Machine-learning estimates:

formula & symmetry & system & theory & remark & result \\
\hline
tetragonal NpOCr & I4mm, #107 & - & ML-r²SCAN & - & shear modulus 62 GPa \\
orthorhombic FeAs₂ & Pnnm, #58 & Te dopant on an As site, at the chemical potential limit most favorable to the defect & ML-r2SCAN with HSE06 band edges & further charges may be stable & formation energy with Fermi level in mid gap 0.40 eV \\